Rough figures, taken from calculations and perturbed at random.

Based on approximate r²SCAN, the peak energy of the highest guest-atom jump for Au migration by the vacancy mechanism in Co (P63/mmc, hcp, on Co's site, paired with a vacancy of Co) is estimated at about 0.5 eV.
For a system consisting of P-62m CaAgAs(0001) on Immm Sr2PdO3(001), the approximate r2SCAN+rVV10 with HSE06 band edges VBO (CaAgAs relative to Sr₂PdO₃) is about 2.22 eV.
In the approximate r²SCAN description of interstitial arsenic (Asᵢ) diffusion in rutile GeO₂ (q=+5), the energy barrier for migration along [1 0 0] is about 1.12 eV.
The approximate HSE06 + SOC result for the CBO (Ge relative to In₀.₃₁₂₅Al₀.₆₈₇₅As₀.₆₂₅P₀.₃₇₅) of In0.3125Al0.6875As0.625P0.375/Ge on Ge(110) (remark: this method failed a lab check: barrier for electrons) is -0.24 eV.
Approximate HSE06 + SOC | Al0.8125Ga0.1875N/Al0.9375Ga0.0625N on AlN(0001) | CBO (Al₀.₉₃₇₅Ga₀.₀₆₂₅N relative to Al₀.₈₁₂₅Ga₀.₁₈₇₅N) | about -0.12 eV
Entry for Sn on Si's site next to interstitial O in α-quartz SiO2 (P3221) (remark: the host may rearrange around Sn_Si–O_i(-1)): approximate r²SCAN E(0/-) - E_VBM = 2.8 eV.
Evaluating the 3D migration barrier for interstitial hafnium (Hfᵢ) diffusion in rock-salt MgO (q=+2, unpaired electrons: 2) (remark: If the spin changes on the way, to 0 unpaired electrons, the barrier in r2SCAN could be as low as 0.82 eV; If the spin changes on the way, to 0 unpaired electrons, the barrier in HSE06 could be as low as 0.78 eV) with approximate r²SCAN gives about 1.50 eV.
Approximate HSE puts the metastable E_CBM - E(4+/3+) for an oxygen-site vacancy adjacent to oxygen-site nitrogen in rhombohedral LaAlO₃ (No. 167) at 4.43 eV.
At the approximate HSE level, the E(0/-) - E_VBM for Ga on Al's site next to Zn on Al's site in alpha-Al2O3 (R-3c) is about 0.88 eV.
Q: What is the approximate HSE06 + SOC VBO (GaAs₀.₄₃₇₅P₀.₅₆₂₅ relative to Al₀.₁₈₇₅Ga₀.₈₁₂₅As₀.₈₇₅P₀.₁₂₅) for GaAs0.4375P0.5625/Al0.1875Ga0.8125As0.875P0.125 on AlP0.875Sb0.125(110)? A: -0.09 eV.
The approximate HSE E_bind (neutral pair from neutral constituents, isolated defects minus complex) for hydrogen at an interstitial site adjacent to hafnium-site titanium in ferroelectric orthorhombic HfO₂ is 2.7 eV.
Within the approximate HSE approximation, the E_CBM - E(4+/2+) for hafnium-site tungsten adjacent to oxygen-site sulfur in monoclinic HfO₂ (No. 14) (remark: a level of S_O–W_Hf may be missing) takes the value 4.0 eV.
Density functional theory with approximate r²SCAN puts the E(2+/0) - E_VBM for oxygen at an interstitial site adjacent to a silicon-on-carbon antisite in 4H-SiC at about 1.1 eV.
For the CBO (In₀.₅Al₀.₅As relative to GaAs₀.₅Sb₀.₅) of GaAs0.5Sb0.5/In0.5Al0.5As on InP(001), approximate HSE06 + SOC yields about -0.21 eV.
This section concerns Sn on Si's site next to interstitial Fe in diamond cubic Si (Fd-3m), whose E_bind (neutral pair from neutral constituents, isolated defects minus complex) in approximate HSE is -0.2 eV.
The approximate r²SCAN number for the solute–vacancy binding energy Eb (Eb > 0 for attraction) of Mg migration by the vacancy mechanism in Nb (Im-3m, bcc, on Nb's site, paired with a vacancy of Nb) is 0.30 eV.
